Cs<sub>2</sub>S<sub>6</sub>SnY<sub>2</sub> (C2/m)
functional: ML-r²SCAN + spin-orbit coupling
magnitude of the valence-band spin splitting: 0.00 meV

Cl<sub>8</sub>KO<sub>4</sub>Tl<sub>3</sub>U<sub>2</sub> (P1)
functional: ML-r²SCAN + spin-orbit coupling
magnitude of the valence-band spin splitting: 3.44 meV

C<sub>4</sub>H<sub>20</sub>B<sub>20</sub>Te<sub>4</sub> (Pbcm)
functional: ML-r²SCAN + spin-orbit coupling
magnitude of the valence-band spin splitting: 0.00 meV

Ba2GaAlS5 (Cmc21)
functional: ML-r²SCAN + spin-orbit coupling
magnitude of the valence-band spin splitting: 0.07 meV

B<sub>6</sub>Cl<sub>3</sub>CsH<sub>3</sub> (I-4)
functional: ML-r²SCAN + spin-orbit coupling
magnitude of the valence-band spin splitting: 0.08 meV

Cs<sub>3</sub>O<sub>12</sub>Sb<sub>4</sub>Tl (P1)
functional: ML-r²SCAN + spin-orbit coupling
magnitude of the valence-band spin splitting: 0.72 meV

AgS<sub>8</sub>Y<sub>5</sub> (I-4)
functional: ML-r²SCAN + spin-orbit coupling
magnitude of the valence-band spin splitting: 0.05 meV

LuO<sub>6</sub>Sc<sub>3</sub> (Ia-3)
functional: ML-r²SCAN + spin-orbit coupling
magnitude of the valence-band spin splitting: 0.00 meV

Rb2MgTe2 (I4/m)
functional: ML-r²SCAN + spin-orbit coupling
magnitude of the valence-band spin splitting: 0.00 meV

BeCdSe<sub>2</sub> (P4<sub>1</sub>2<sub>1</sub>2)
functional: ML-r²SCAN + spin-orbit coupling
magnitude of the valence-band spin splitting: 3.26 meV

LiO<sub>4</sub>SbSr<sub>2</sub> (I-4)
functional: ML-r²SCAN + spin-orbit coupling
magnitude of the valence-band spin splitting: 0.16 meV

Al<sub>2</sub>Ba<sub>3</sub>P<sub>4</sub> (C2/c)
functional: ML-r²SCAN + spin-orbit coupling
magnitude of the valence-band spin splitting: 0.00 meV